an ML model of a dielectric-dependent hybrid+SOC predicts that the β-Al₀.₂₅In₀.₅Ga₁.₂₅O₃/β-Al₁.₅In₀.₂₅Ga₀.₂₅O₃ interface grown on β-Ga₂O₃(010) (remark: this method failed a lab check) has an electron barrier from β-Al₀.₂₅In₀.₅Ga₁.₂₅O₃ into β-Al₁.₅In₀.₂₅Ga₀.₂₅O₃ of 1.29 eV.

ML-r2SCAN gives triclinic S₂Sc₂Se₂Te₃Y₂ (P1̄) (temperature: 300) a r2SCAN-BTE orientationally averaged lattice thermal conductivity at 300 K in the isotopically pure limit of 2.02 W m⁻¹ K⁻¹.

ML-r²SCAN+rVV10 gives trigonal Cr₃Po₂Se₁₂Te (P3̄) a bare plasma frequency ωpl of 1.02 eV.

ML-r²SCAN+U gives triclinic MgNd₂O₁₄S₂Ti₂ (P1̄) (evaluated at temperature T = 300 K) a lattice thermal conductivity κl in the absence of isotopic disorder of 2.33 W m⁻¹ K⁻¹.

ML-r²SCAN+rVV10 predicts that a-(SiO₂)₀.₆₀₃(TiO₂)₀.₂₀₁(CaO)₀.₁₃₈(Al₂O₃)₀.₀₅₈ (remark: a learned potential made the glass) has a modulus of elasticity of 72 GPa.

ML-r2SCAN predicts that the (2 1 0) surface of tetragonal CaAl₂O₄ (calcium monoaluminate) (P4₁22) (from the bulk band edges) has an ionization energy of 6.20 eV.

ML-r2SCAN gives the (100) surface of Ac2SnO5 (Pnma) (from the bulk band edges) an ionization energy of 5.07 eV.

ML-r2SCAN gives tetragonal Cu₂KSi₂ (I4/mmm) a bare plasma frequency ωpl of 5.46 eV.

ML-r2SCAN gives kesterite-type Ag₂GeSe₄Zn an electronic contribution to the dielectric constant from r2SCAN of 8.4.

ML-r²SCAN+rVV10 with HSE06 band edges predicts that the Ti(101̄1)–single-layer WSe₂ interface (remark: this method failed a lab check) has a φBn of 0.78 eV.

ML-r²SCAN+rVV10 predicts that I4/mcm Ta2Si(112) on Ibam SiSe2(010) (remark: this method failed a lab check) has a work of separation of 1.64 J m-2.

ML-HSE06 predicts that struvite-type KMgAsO₄·6H₂O has an electronic dielectric constant of 2.26.

ML-r²SCAN+rVV10 gives a-Ag₁₂Se₈₈ (at.%) (remark: a learned potential made the glass) a volumetric mass density of 4.95 g cm⁻³.

ML-r2SCAN gives a-Al₁₄Te₈₆ (at.%) (remark: a learned potential made the glass) a total dielectric constant (electronic + ionic) of 28.9.

ML-r2SCAN gives a crystalline CdTa gate on amorphous ZrO₂ (remark: a learned potential made the glass; this method failed a lab check) an eWF of 3.64 eV.

ML-r2SCAN gives tetragonal Mn₇SeTl (P4/nmm) an electrical resistivity at 300 K of 66 μΩ·cm.

ML-DD-RSH-CAM gives Ag vacancy in AgCdGaTe3 (Cm) (remark: further charges may be stable) an acceptor ionization energy (0/1−) of 0.04 eV.

ML-r²SCAN+rVV10 predicts that the Ti-terminated Ti₅Si₃(101̄1) (Mn5Si3 type)–RuAl(110) interface (remark: this method failed a lab check) has a work of separation of 4.04 J m-2.

ML-r²SCAN+rVV10 gives amorphous Co72Al28 oxynitride with 26% N (remark: a learned potential made the glass) a formation energy relative to the pure elements of -1.67 eV atom⁻¹.

ML-r2SCAN predicts that BaHfWO6 (Pna21) (remark: without LO-TO splitting) has a highest Γ-point phonon frequency of 910 cm⁻¹.

ML-BEEF-vdW, on RPBE's structures predicts that a monoclinic Ir₂Sn₅(1 0 2̄) slab (C2/c) has a CO adsorption energy (BEEF-vdW) of -1.49 eV.

ML-r2SCAN gives triclinic GaHg₂O₅SrTl (P1) a shear modulus G of 17.6 GPa.

ML-r²SCAN, from the Fermi surface predicts that orthorhombic AlNiPd (Cmcm) has a directionally averaged Drude plasma energy of 5.25 eV.

ML-r2SCAN predicts that a tetragonal Ir₂Rh(0 0 1) slab (I4/mcm) has a surface energy of 2.85 J m-2.

ML-r2SCAN predicts that the (1 0 0) surface of orthorhombic Rb₂TiO₃ (rubidium metatitanate) (Cmce) has an ionization energy of 4.14 eV.

ML-r2SCAN gives a rhombohedral C₂LiO₆Sc(0001) slab (R3̄) an ionization energy of 6.31 eV.

ML-r²SCAN with HSE06 band edges gives Hᵢ in orthorhombic AlCLi (Pnma) (Δμ at the growth limit of lowest defect ΔHf) (remark: further charges may be stable) a formation energy with the Fermi level at midgap of 1.45 eV.

ML-r²SCAN+rVV10 with HSE06 band edges gives the HfSiS–single-layer MoSSe (Se side down) interface (remark: this method failed a lab check) a φBn of 1.17 eV.

ML-r2SCAN predicts that a cubic C₄NbTi₃(1 0 0) slab (Pm3̄m) has a surface energy of 1.69 J m-2.

ML-r2SCAN gives rhombohedral AlFS (R3̄m) (evaluated at temperature T = 300 K) a lattice thermal conductivity κl in the absence of isotopic disorder of 10.1 W m⁻¹ K⁻¹.

ML-r²SCAN+rVV10 predicts that the tetragonal AgAlS₂(110)/cubic SrTiO₃(110) interface (remark: this method failed a lab check) has a work of separation of 1.40 J m-2.

ML-r²SCAN with HSE06's shift gives a-(Y₂O₃)₀.₇₁(La₂O₃)₀.₂₅(Nb₂O₅)₀.₀₄ (remark: a learned potential made the glass; this method failed a lab check) an estimated Tauc gap of 4.80 eV.